Values estimated by a neural network:

[ML-r2SCAN meta-GGA] Pd₃Al₄Pt(0001) slab in R3̄m: workfunction = 4.53 eV